Task: estimate the ML-r²SCAN+rVV10 result for Os$_2$LaAs (Fm-3m).
Answer: predicted band gap 0.0 eV

Q: What does ML-r²SCAN give for V$_{22}$Ag$_9$AsPtC$_{14}$ (Cm)?
A: The predicted band gap is 0.0 eV.

Task: estimate the ML-r²SCAN result for CuFe$_8$Ti$_3$ (R3m).
Answer: predicted band gap 0.0 eV

Task: estimate the ML-r²SCAN+rVV10 result for Sn$_2$AgSb$_3$ (Cc).
Answer: predicted band gap 0.0 eV

Q: What does ML-r²SCAN give for Rb$_2$B$_{10}$S$_{14}$(SH)$_4$·H$_2$S (P-1)?
A: The predicted band gap is 3.3 eV.

Task: estimate the ML-r²SCAN result for Ni$_9$ZrSb$_2$ (P4/mmm).
Answer: predicted band gap 0.0 eV

Q: What does ML-r²SCAN+rVV10 give for SnCdAsP (R3m)?
A: The predicted band gap is 0.0 eV.

Task: estimate the ML-r²SCAN result for ZrTlTe$_2$ (P-3m1).
Answer: predicted band gap 0.0 eV

Q: What does ML-r²SCAN give for UCu$_2$Li$_2$S$_4$ (C2/m)?
A: The predicted band gap is 0.5 eV.

Q: What does ML-r²SCAN give for MnCoHf2 (I4/mmm)?
A: The predicted band gap is 0.0 eV.

Q: What does ML-r²SCAN give for Ga$_3$RhLa$_2$ (Cm)?
A: The predicted band gap is 0.0 eV.

Q: What does ML-r²SCAN give for Au2RhMg (Fm-3m)?
A: The predicted band gap is 0.0 eV.